| compound | space group | functional | result |
|---|---|---|---|
| (20-21)-oriented GaZr3C2 surface | P63/mmc, #194 | ML-DFT (r2SCAN) | F adsorption energy (r2SCAN) -2.9 eV |
| Rh6FeTa | P4/mmm, #123 | ML-DFT (r2SCAN) | modulus of elasticity in shear 142 GPa |